# Surrogate-model predictions for possibly hypothetical materials

According to ML-r2SCAN, the (011) surface of Mo7Sn2Ti2Zn [C2/c, #15] has a meta-GGA (r2SCAN) adsorption energy for *N of -2.16 eV.